Surrogate-model predictions

Q: What does surrogate HSE06 give for Hf atom at an interstitial site in the +2 charge state in silicon?
A: The kinetic barrier to long-range diffusion is 1.95 eV.

Task: estimate the estimated r2SCAN result for the La_Si–V_Si complex carrying total charge 0 in SiC in F-43m (3C).
Answer: hopping barrier for long-range diffusion 5.63 eV

Task: estimate the ML-estimated r2SCAN result for Pt on interstitial sites carrying total charge +4 in Sc2O3 in Ia-3 (bixbyite).
Answer: hopping barrier for long-range diffusion 2.25 eV

Q: What does ML-predicted r2SCAN give for C-site O with an adjacent C vacancy with charge +2 in diamond?
A: The energy barrier for diffusion (excluding formation) is 6.72 eV.